Estimated by a model fitted to DFT

CsCuO (100) on a SrF₂ (111) substrate / surrogate r²SCAN+rVV10 / work of separation: 0.4 J/m²
Cmcm ScGe(010) on I4/mmm Ba2ZrS4(001) / surrogate r²SCAN+rVV10 (remark: this method failed a lab check: work of separation) / work of separation: 0.9 J/m²
TaN (101̄1) (P6̄2m) on a ScRh₃ (110) substrate / surrogate r²SCAN+rVV10 / work of separation: 3.7 J/m²
Pnma TiSi(110) on P-3m1 TiSe2(0001) / surrogate r²SCAN+rVV10 / work of separation: 0.9 J/m²
KSmS₂ (101̄4) on an Ar (110) substrate / surrogate r²SCAN+rVV10 / work of separation: 0.1 J/m²
Bi₂Ru₂O₇ (100) on a PdCu₃ (100) substrate / surrogate r²SCAN+rVV10 / work of separation: 1.7 J/m²
P4/mmm CoPt(101) on P63mc CdSe(10-10) / surrogate r²SCAN+rVV10 (remark: this method failed a lab check: work of separation) / work of separation: 1.2 J/m²
Y₂C₃ (100) on a ThN (100) substrate / surrogate r²SCAN+rVV10 / work of separation: 1.6 J/m²